{"compound": "monoclinic K3PRbS6", "space_group": "Pm, no. 6", "method": "ML-r2SCAN+rVV10 shifted to the HSE06 gap", "refractive index at 589 nm (along c)": 1.97}
{"compound": "orthorhombic ordered SnTe0.1Se0.1S0.8", "space_group": "Cmc21, no. 36", "system": "T = 300 K", "method": "ML-r2SCAN+rVV10", "isochoric heat capacity [MJ/(m³ K)]": 1.49}